## trigonal Sc3MgO [#164]
ML-r²SCAN results
E_form: -1.28 eV/atom

## trigonal BiSbB3N3 [#143], Mg_Sb center
ML-HSE06 results
remark: further charges may be stable
acceptor ionization energy (-1/0): 0.35 eV